These notes report only estimates from a machine-learned model of what the named methods would give, not calculations or measurements. Some random noise has been added.

ML-estimated HSE06 trap binding energy (last interstitial only, all species neutral, positive if trapped) for Pt at an interstitial site held at the Zn3V cluster in diamond cubic Si (Fd-3m): about 3.3 eV.
With the ML-estimated HSE06 functional, the incremental interstitial binding energy for a vacancy with three N on neighbouring lattice sites in diamond-cubic germanium after capturing an extra W atom between lattice sites (remark: all defects neutral) works out to 4.04 eV.
For the Au–C complex ($\mathrm{Au_{Si}}$–$\mathrm{C_{i}}$) in zinc-blende Si$_{0.5}$Ge$_{0.5}$ (F-43m, ordered alloy structure), the ML-estimated HSE06 binding energy E$_b$ (neutral pair from neutral constituents, energy released on pairing) is 0.9 eV.
The entry for the H-Br pair (H_i–Br_Ge) in zinc-blende SiGe (ordered alloy) records the ML-estimated HSE06 complex binding energy (neutral defects, energy cost of separating the pair) as about 2.40 eV.
Property: binding energy of the added interstitial; system: the complex formed when the S_i defect joins a single P2V defect in α-germanium (remark: all defects neutral); ML-estimated HSE06 value: 2.8 eV.
The binding energy (positive if they attract) (between neutral defects) for an Al_Ge-Cr_Ge pair in diamond-cubic germanium, according to ML-estimated HSE06, is 0.10 eV.
For the trapping energy (energy released when the neutral cluster binds one more neutral interstitial) of diamond cubic Si (Fd-3m) containing one W atom in an interstitial position attached to a dopant-vacancy complex of composition Mg4V, ML-estimated HSE06 yields 2.2 eV.
The total complex binding energy (summed formation energies of the neutral constituents minus that of the neutral cluster) for the dopant-decorated vacancy N3SV in Si, according to ML-estimated HSE06, is 10.78 eV.
